Properties predicted by machine learning (not calculations):

ML-r2SCAN meta-GGA run on rhombohedral Sc2Os3Ge (space group R-3m) finished: formation enthalpy = -0.41 eV per atom
ML-r2SCAN meta-GGA run on orthorhombic Ni5IrZn6 (space group Cmmm) finished: formation enthalpy = -0.24 eV per atom